formula, symmetry, functional, refractive index at 589 nm (along c)
Ba3OS2, Fdd2, ML-r2SCAN+rVV10 shifted to the HSE06 gap, 2.14